Values estimated by a neural network for real and hypothetical materials

Within ML-DD-RSH-CAM, antisite Li on the N sublattice (LiN) in Li₂CeN₂ (No. 164) (remark: further charges may be stable) is found to have an ε(+/0) − Ev of 2.24 eV.
A Co atom occupying an In lattice site (CoIn) in ordered In₀.₂₅Al₀.₇₅N (No. 4) was studied in ML-r²SCAN with HSE06 band edges (remark: further charges may be stable), where its ε(+/0) − Ev equals 0.78 eV.